Estimated by a model fitted to DFT

{"compound": "NiAl(110) on OsO2(101) (rutile structure)", "method": "ML-r²SCAN+rVV10", "remark": "this method has passed no lab check, and failed one on pairs that react", "work of separation [J/m²]": 2.79}